# Output of a DFT surrogate for real and hypothetical materials (not first-principles results)

Task: estimate the ML-r2SCAN+rVV10 with HSE06 band edges result for a cubic Ge (111)/hexagonal MoS2 (0001) stack.
Answer: valence-band offset (Ge minus MoS2) 0.7 eV

Task: estimate the ML-r2SCAN+rVV10 with HSE06 band edges result for a tetragonal Cu2ZnGeSe4 (101)/monoclinic Ca3WO6 (010) stack.
Answer: valence-band offset (Cu2ZnGeSe4 minus Ca3WO6) 3.0 eV

Task: estimate the ML-r2SCAN+rVV10 with HSE06 band edges result for an orthorhombic SrSi6N8 (010)/orthorhombic BiVO4 (010) stack.
Answer: valence-band offset (SrSi6N8 minus BiVO4) 1.5 eV

Task: estimate the ML-r2SCAN+rVV10 with HSE06 band edges result for P-43m Cu3VS4(110) on P2/c ZnWO4(010).
Answer: valence-band offset (Cu3VS4 minus ZnWO4) 2.9 eV

Task: estimate the ML-r2SCAN+rVV10 with HSE06 band edges result for a tetragonal Ba3SiO5 (112)/cubic AlP (110) stack.
Answer: valence-band offset (Ba3SiO5 minus AlP) 0.9 eV

Q: What does ML-r2SCAN+rVV10 with HSE06 band edges give for Fm-3m KCl(100) on Fd-3m Ge(111)?
A: The valence-band offset (KCl minus Ge) is -3.8 eV.

Task: estimate the ML-r2SCAN+rVV10 with HSE06 band edges result for Aea2 Si2CN4(100) on I4/mmm Cs2HgO2(101).
Answer: valence-band offset (Si2CN4 minus Cs2HgO2) -1.4 eV

Task: estimate the ML-r2SCAN+rVV10 with HSE06 band edges result for Pm-3m CsPbBr3(110) on I-42d CuGaS2(110).
Answer: valence-band offset (CsPbBr3 minus CuGaS2) 0.1 eV

Q: What does ML-r2SCAN+rVV10 with HSE06 band edges give for an orthorhombic Sc2S3 (001)/tetragonal CuInTe2 (001) stack?
A: The valence-band offset (Sc2S3 minus CuInTe2) is -0.9 eV.

Task: estimate the ML-r2SCAN+rVV10 with HSE06 band edges result for a cubic BP (111)B/rhombohedral CuRhO2 (10-11) stack.
Answer: valence-band offset (BP minus CuRhO2) 0.6 eV

Q: What does ML-r2SCAN+rVV10 with HSE06 band edges give for an orthorhombic Bi2TeO5 (100)/tetragonal Ga2AsP (100) [zincblende (110)] stack, fit 2?
A: The valence-band offset (Bi2TeO5 minus Ga2AsP) is -2.0 eV.

Q: What does ML-r2SCAN+rVV10 with HSE06 band edges give for an orthorhombic LaAsTe (001)/rhombohedral TeO3 (10-11) stack?
A: The valence-band offset (LaAsTe minus TeO3) is 3.2 eV.

Q: What does ML-r2SCAN+rVV10 with HSE06 band edges give for a rhombohedral Sr2NBr (10-14)/rhombohedral BaSnF6 (10-10) stack?
A: The valence-band offset (Sr2NBr minus BaSnF6) is 6.3 eV.

Q: What does ML-r2SCAN+rVV10 with HSE06 band edges give for a hexagonal GaN (10-10)/tetragonal SrWO4 (101) stack?
A: The valence-band offset (GaN minus SrWO4) is 2.0 eV.

Q: What does ML-r2SCAN+rVV10 with HSE06 band edges give for a TiO2 (101) [P4_2/mnm]/tetragonal Ca4P2O (001) stack?
A: The valence-band offset (TiO2 minus Ca4P2O) is -2.3 eV.

Task: estimate the ML-r2SCAN+rVV10 with HSE06 band edges result for a tetragonal LaOF (001)/tetragonal Pb2ZrTiO6 (110) [perovskite (100)] stack.
Answer: valence-band offset (LaOF minus Pb2ZrTiO6) -0.3 eV

Task: estimate the ML-r2SCAN+rVV10 with HSE06 band edges result for a tetragonal CuAlTe2 (001)/rhombohedral KLuS2 (0001) stack.
Answer: valence-band offset (CuAlTe2 minus KLuS2) -1.0 eV

Q: What does ML-r2SCAN+rVV10 with HSE06 band edges give for F-43m BeTe(100) on Pnma Sr2Sn(001)?
A: The valence-band offset (BeTe minus Sr2Sn) is -1.1 eV.

Q: What does ML-r2SCAN+rVV10 with HSE06 band edges give for a tetragonal TlInSe2 (100)/trigonal Nd2O3 (01-11) stack, fit 2 (remark: 4f levels left out)?
A: The valence-band offset (TlInSe2 minus Nd2O3) is 1.3 eV.

Task: estimate the ML-r2SCAN+rVV10 with HSE06 band edges result for an orthorhombic Si2CN4 (100)/tetragonal CaMoO4 (112) stack.
Answer: valence-band offset (Si2CN4 minus CaMoO4) 1.7 eV

Q: What does ML-r2SCAN+rVV10 with HSE06 band edges give for an orthorhombic MgSiN2 (010)/tetragonal CuGaSe2 (103) stack?
A: The valence-band offset (MgSiN2 minus CuGaSe2) is -1.7 eV.

Task: estimate the ML-r2SCAN+rVV10 with HSE06 band edges result for a cubic Si (100)/hexagonal MoS2 (0001) stack, fit 2.
Answer: valence-band offset (Si minus MoS2) 0.3 eV

Task: estimate the ML-r2SCAN+rVV10 with HSE06 band edges result for P42/mbc PdSe(100) on I4/mmm La2O2Te(101).
Answer: valence-band offset (PdSe minus La2O2Te) -0.5 eV

Q: What does ML-r2SCAN+rVV10 with HSE06 band edges give for Fm-3m Na2S(110) on Fm-3m Tl2PtCl6(100)?
A: The valence-band offset (Na2S minus Tl2PtCl6) is 1.2 eV.

Task: estimate the ML-r2SCAN+rVV10 with HSE06 band edges result for a cubic MgO (100)/orthorhombic RuAl2 (001) stack.
Answer: valence-band offset (MgO minus RuAl2) -3.8 eV

Task: estimate the ML-r2SCAN+rVV10 with HSE06 band edges result for a tetragonal BiOCl (001)/cubic PtAs2 (100) stack.
Answer: valence-band offset (BiOCl minus PtAs2) -2.8 eV

Q: What does ML-r2SCAN+rVV10 with HSE06 band edges give for P3121 Te(10-10) on Pnma SnS(100)?
A: The valence-band offset (Te minus SnS) is 0.2 eV.

Task: estimate the ML-r2SCAN+rVV10 with HSE06 band edges result for Fm-3m Li2Te(111) on R-3 ZnTiO3(10-14).
Answer: valence-band offset (Li2Te minus ZnTiO3) 3.0 eV

Task: estimate the ML-r2SCAN+rVV10 with HSE06 band edges result for P42/mnm MgF2(100) on I4/mmm SrO2(001).
Answer: valence-band offset (MgF2 minus SrO2) -5.4 eV

Q: What does ML-r2SCAN+rVV10 with HSE06 band edges give for R3m GeTe(11-20) on R-3m B6As(10-11)?
A: The valence-band offset (GeTe minus B6As) is 1.8 eV.

Q: What does ML-r2SCAN+rVV10 with HSE06 band edges give for a rhombohedral RbPrSe2 (10-14)/orthorhombic ScAlN2 (100) [wurtzite (11-20)] stack (remark: 4f levels left out)?
A: The valence-band offset (RbPrSe2 minus ScAlN2) is 0.0 eV.

Task: estimate the ML-r2SCAN+rVV10 with HSE06 band edges result for a cubic NaCl (100)/monoclinic MgV2O6 (001) stack, fit 2.
Answer: valence-band offset (NaCl minus MgV2O6) -0.1 eV